Formula	Symmetry	System	Theory	Result
MgRh2O4	I41/amd	-	ML-HSE06 hybrid DFT	below-gap reflectance 0.15
NbMnSi	Pnma	-	ML-r2SCAN meta-GGA	real dielectric function ε1(633 nm) 4
YZn33In7Ga3Fe	C2/m	-	ML-r2SCAN meta-GGA	volume 17 Å^3/atom
tetragonal HfAg4Se4	#121	300 K	ML-r2SCAN+rVV10	four-phonon scattering as a percentage of all scattering of heat-carrying phonons 36
Ca4CuAg	C2/c	-	ML-r2SCAN meta-GGA	plasmonic figure of merit −ε′/ε″ at 633 nm 1.8
tetragonal Ti2CeCdO6	#121	-	ML-r2SCAN+U	lowest volume plasmon energy Ep 3 eV
rhombohedral Rb2TiI6O18	#148	-	ML-r2SCAN + SOC	VB spin-splitting coefficient α 0.000 eV Å
LaRh2PtB	P4/mmm	-	ML-r2SCAN meta-GGA	universal anisotropy 0.8